Gd$_{2}$AsO$_{5}$ (space group P4/n) | ML-r2SCAN meta-GGA | hole effective mass: 3.7 m₀
LiH$_{3}$V$_{2}$O$_{7}$ (space group C2/m) | ML-r2SCAN meta-GGA (remark: without LO-TO splitting) | highest optical phonon frequency at Γ: 3587 1/cm
glassy Sb$_{15}$Te$_{31}$Se$_{54}$ (at.%) | ML-r2SCAN+rVV10 (remark: a learned potential made the glass) | density: 5.19 g/cm3
Ag$_{2}$CdSiS$_{4}$ (space group I$\bar{4}$2m) | ML-HSE06 hybrid DFT | predicted energy gap: 2.07 eV
MgAl$_{2}$O$_{4}$(111) [Fd$\bar{3}$m]/BeTe(110) [F$\bar{4}$3m] junction | ML-r2SCAN+rVV10 (remark: this method failed a lab check) | work of separation: 1.62 J/m²
Zn(0001)/YVO$_{4}$(110) | ML-r2SCAN+rVV10 (remark: this method failed a lab check) | work of separation: 0.45 J/m²
ZrGe$_{2}$–AlGaN$_{2}$(000$\bar{1}$) interface | ML-r2SCAN with HSE06 band edges (remark: this method failed a lab check) | n-type Schottky barrier height: 2.15 eV
junction between In$_{0.3125}$Ga$_{0.6875}$As$_{0.25}$Sb$_{0.75}$ and In$_{0.4375}$Al$_{0.4375}$Ga$_{0.125}$As, pseudomorphic on GaSb(001) | ML-HSE06+SOC (remark: this method failed a lab check) | barrier height for holes going from In$_{0.3125}$Ga$_{0.6875}$As$_{0.25}$Sb$_{0.75}$ to In$_{0.4375}$Al$_{0.4375}$Ga$_{0.125}$As: 0.55 eV
sodium gallium sulfide (Na$_{3}$GaS$_{3}$) (space group P2$_{1}$/c), (100) surface, from the bulk band edges | ML-r2SCAN meta-GGA | E$_{vac}$ − E$_{VBM}$: 5.06 eV
sodium calcium arsenide (NaCaAs) (space group P$\bar{6}$2m), As diffusing interstitially, path: the easiest | ML-r2SCAN+rVV10 on a learned potential's paths | migration barrier: 0.67 eV
InSiTe$_{3}$ homobilayer | ML-r2SCAN+rVV10 (remark: this method failed a lab check) | work of separation: 0.260 J/m²
CaSnO3 (space group R3c) | ML-r2SCAN meta-GGA (remark: without LO-TO splitting) | highest optical phonon frequency at Γ: 709 1/cm
Cu$_{2}$Sb–Si(110) interface, with segregated Pt | ML-r2SCAN with HSE06 band edges (remark: this method failed a lab check) | n-type Schottky barrier height: 0.65 eV
strontium magnesium antimonide (Sr$_{3}$Mg$_{2}$Sb$_{4}$) (space group C2/m) | ML-r2SCAN+rVV10 | predicted energy gap: 0.00 eV
barium lanthanum vanadium oxide (Ba$_{2}$LaV$_{3}$O$_{11}$) (space group Cm) | ML-r2SCAN and PBEsol+U | total (electronic + ionic) dielectric constant: 14.5
IrSn$_{2}$–InGaAs$_{2}$(110) interface | ML-r2SCAN meta-GGA | interfacial energy per unit area (γ$_{int}$): 0.83 J/m²
glassy (BaO)$_{0.546}$(TiO$_{2}$)$_{0.361}$(Al$_{2}$O$_{3}$)$_{0.031}$(HfO$_{2}$)$_{0.062}$ | ML-r2SCAN+rVV10 (remark: a learned potential made the glass) | formation energy: -3.34 eV per atom
Rb2Na2HfTi4O12 (space group Pm) | ML-HSE06 hybrid DFT | predicted energy gap: 4.11 eV
V4As3 on Ge(001) | ML-r2SCAN with HSE06 band edges (remark: this method failed a lab check) | n-type Schottky barrier height: 0.67 eV
a-Nb$_{0.7}$Zr$_{0.3}$O$_{2.35}$ on top of 1L-MoS$_{2}$ | ML-r2SCAN with hybrid band edges (remark: a learned potential made the glass; this method failed a lab check) | barrier height for electrons going from MoS$_{2}$ to Nb$_{0.7}$Zr$_{0.3}$O$_{2.35}$: 0.67 eV
Ba(O$_{2}$)Cl (space group P$\bar{4}$m2), (112) surface | ML-r2SCAN meta-GGA | E$_{vac}$ − E$_{VBM}$: 4.77 eV
Mg7W4O19 (space group C2/m) | ML-r2SCAN meta-GGA | conduction-band effective mass: 4.5 m₀
Fm-3m K2Te(111) on P63mc MgTe(11-20) | ML-r2SCAN+rVV10 (remark: this method failed a lab check) | work of separation: 0.28 J/m²
a-SiO$_{2}$ covered by crystalline PbZr | ML-r2SCAN meta-GGA (remark: a learned potential made the glass) | unrelaxed work of separation: 0.43 J/m²